Learned estimates of DFT results for possibly hypothetical materials (not first-principles results):

Calculations on the (301) surface of La2Sb3O9H3 (space group Pnma) (from the bulk band edges) with ML-DFT-r2SCAN yield an ionization energy of 5.6 eV.

Calculations on the (010) surface of La6AlGaNi2S14 (space group Pna21) (from the bulk band edges) with ML-DFT-HSE06 yield an ionization energy of 6.4 eV.

With ML-r2SCAN+rVV10, we obtain for the (101) face of ZrThSe4 (space group C2/m) (from the bulk band edges) an ionization energy of 5.9 eV.

Calculations on the (310) face of Ca3PBr3 (space group I4_132) (from the bulk band edges) with ML-DFT-HSE06 yield an ionization energy of 5.1 eV.